F2 Fe1 O8 P2 V1 (P-1, No. 2), calculated at 300 K
functional: ML-r²SCAN+U
lattice thermal conductivity κ_L for 100 nm grains: 4.7 W/m·K

strontium magnesium tin sulfide (Sr4MgSnS6) (P-1, No. 2), calculated at 300 K
functional: ML-r²SCAN
lattice thermal conductivity κ_L for 100 nm grains: 1.20 W/m·K

potassium palladium selenide (K2Pd3Se4) (Fddd, No. 70), calculated at 300 K
functional: ML-r²SCAN+rVV10
lattice thermal conductivity κ_L for 100 nm grains: 0.91 W/m·K

Li2InGaTe4 (I-42m), at 300 K
functional: ML-r²SCAN+rVV10
lattice thermal conductivity κ_L for 100 nm grains: 2.93 W/m·K